Machine-learning estimates for known or invented materials:

With ML-r2SCAN, we obtain for a neutral Mg vacancy defect (Vac(Mg)) in Rh2Co4Mg4Sm3Ca8 [P4_2/mnm] (μ_Mg at the Mg-rich limit) a defect formation energy of 1.22 eV.